{"compound": "Ru4Pd2O (ruthenium palladium oxide)", "space_group": "Fd-3m, no. 227", "system": "(311)-oriented surface", "method": "ML-DFT (PBEsol)", "surface energy [J/m2]": 2.11}
{"compound": "Ca2PuSnO6 (calcium plutonium tin oxide)", "space_group": "P21/c, no. 14", "system": "(10-1)-oriented surface", "method": "ML-r2SCAN+U", "surface energy [J/m2]": 1.24}
{"compound": "ZrNbSb2 (zirconium niobium antimonide)", "space_group": "P4/nmm, no. 129", "system": "(210)-oriented surface", "method": "ML-DFT (r2SCAN)", "surface energy [J/m2]": 1.08}
{"compound": "GeTaN3", "space_group": "Ibca, no. 73", "system": "(111)-oriented surface", "method": "ML-DFT (r2SCAN)", "surface energy [J/m2]": 1.26}